Surrogate-model predictions

ML-estimated HSE06 run on bromellite (BeO), 1NN complex of Zn on the Be sublattice with one B atom in place of a host Be atom (remark: shallow levels aren't counted) finished: -5/-6 transition level relative to the CBM (downward) = 0.03 eV
ML-predicted HSE06 run on β-Si3N4, nearest-neighbor pair of a missing N atom and substitutional Hf on the Si sublattice (remark: shallow levels aren't counted) finished: thermodynamic -1/-2 level above the valence band = 4.34 eV
surrogate HSE06 run on zinc-blende SiGe in F-43m, C on Si's site next to Ga on Si's site, an ordered alloy finished: binding energy (positive if they attract) (between neutral defects) = 0.09 eV
ML-predicted HSE06 run on α-quartz SiO2 in P3221, As at an O site paired with B replacing a Si atom (remark: shallow levels aren't counted) finished: -1/-2 ionization level above the VBM = 5.8 eV
ML-estimated HSE06 run on zinc-blende GaAs in F-43m, first-neighbour pair formed by Hf occupying one Ga site and the Si-on-Ga substitution (remark: shallow levels aren't counted) finished: charge transition level (+2/+1) below the conduction band minimum = 0.03 eV
ML-predicted HSE06 run on c-BN, Li on the B sublattice and the Na-on-B substitution side by side finished: binding energy in the neutral charge state = 2.79 eV
ML-HSE06 run on 2H-MoS2, nearest-neighbor pair of substitutional sulfur on the molybdenum sublattice and an Al_Mo substitution (remark: shallow levels aren't counted) finished: ε(-1/-2) referenced to the valence band edge = 0.47 eV
ML-predicted HSE06 run on 4H-SiC, S replacing a C atom paired with a Cl_i interstitial finished: binding energy (positive if they attract) (Fermi level at the valence band's top) = -1.15 eV